Approximate values from a learned model for real and hypothetical materials (not first-principles results):

Calculations on tetragonal Sc₂Pt₂Ga(111) in P4/mbm, #127 with ML-DFT-r2SCAN yield a work function of 3.81 eV.

Calculations on tetragonal Y₂Fe₃CoGa₄(106) in P4/nmm, #129 with ML-DFT-r2SCAN yield a work function of 4.00 eV.